Values estimated by a neural network for real and hypothetical materials (not calculations)

crystal; symmetry; functional; surface energy [J/m^2]
(1-10) Fe3NbO7 surface; P-1; ML-r2SCAN+rVV10; 1.03
(10-17) ThAuS2 surface; R-3m; ML-r2SCAN+rVV10; 0.58